Surrogate-model predictions

ferroelectric orthorhombic HfO2, boron–iron complex (B_Hf–Fe_i) by ML-hybrid DFT (HSE06) -> binding energy (positive if they attract) (B_Hf(-1) + Fe_i(+1) → B_Hf–Fe_i(0)) 1.63 eV
AlAs, lithium–vacancy complex (Li_Al–Vac_Al) by estimated hybrid DFT (HSE06) (remark: shallow levels aren't counted) -> transition level below conduction band (-3/-4) 0.35 eV
rutile SnO2 in P42/mnm, Ta on Sn's site next to Ta on Sn's site by ML-predicted hybrid DFT (HSE06) -> binding energy (positive if they attract) (between neutral defects) -0.21 eV
CdTe, defect pair of a tellurium vacancy defect and a vanadium interstitial defect by surrogate hybrid DFT (HSE06) -> binding energy (positive if they attract) (between neutral defects) 0.85 eV
AlN, arsenic–chlorine complex (As_N–Cl_N) by surrogate hybrid DFT (HSE06) -> binding energy (positive if they attract) (As_N(+1) + Cl_N(+2) → As_N–Cl_N(+3)) -0.7 eV
MgO, defect pair of sodium at the magnesium position and a vanadium interstitial defect by ML-predicted hybrid DFT (HSE06) -> binding energy (positive if they attract) (Na_Mg(-1) + vanadium_i(+2) → Na_Mg–vanadium_i(+1)) 1.1 eV
C54 TiSi2 in Fddd, vacancy-mediated molybdenum diffusion on the silicon sublattice by estimated DFT (r2SCAN) -> migration barrier 1.91 eV
ZnTe, gallium–nickel complex (Ga_Te–Ni_Zn) by ML-predicted hybrid DFT (HSE06) (remark: shallow levels aren't counted) -> transition level above valence band (-1/-2) 1.55 eV
h-BN in P63/mmc, Sr on B's site next to a vacancy of N by ML-hybrid DFT (HSE06) -> binding energy (positive if they attract) (Sr_B(-1) + v_N(0) → Sr_B–v_N(-1)) 4.8 eV
zircon (ZrSiO4), germanium–manganese complex (Ge_Zr–Mn_Si) by ML-estimated hybrid DFT (HSE06) (remark: shallow levels aren't counted) -> transition level above valence band (+2/+1) 0.66 eV
GaAs, silicon–nickel complex (Si_As–Ni_i) by surrogate hybrid DFT (HSE06) -> binding energy (positive if they attract) (Si_As(-1) + Ni_i(+2) → Si_As–Ni_i(+1)) 0.86 eV
Ge, boron–lithium complex (B_Ge–Li_Ge) by ML-hybrid DFT (HSE06) (remark: shallow levels aren't counted) -> transition level above valence band (-1/-2) 0.22 eV
alpha-quartz SiO2, carbon–nitrogen complex (C_Si–N_i) by ML-hybrid DFT (HSE06) (remark: shallow levels aren't counted) -> transition level above valence band (0/-1) 4 eV
monoclinic ZrO2 in P21/c, silicon–cobalt complex (Si_Zr–Co_i) by estimated hybrid DFT (HSE06) -> binding energy (positive if they attract) (Si_Zr(0) + Co_i(+1) → Si_Zr–Co_i(+1)) 0.94 eV
monoclinic ZnGaInO4 in P2/m, arsenic–sodium complex (As_In–Na_i), an ordered alloy by ML-hybrid DFT (HSE06) -> binding energy (positive if they attract) (Fermi level at the valence band's top) -0.46 eV
cubic Sc2O3, beryllium–hydrogen complex (Be_i–H_i) by surrogate hybrid DFT (HSE06) (remark: shallow levels aren't counted) -> transition level above valence band (+3/+1) 2.92 eV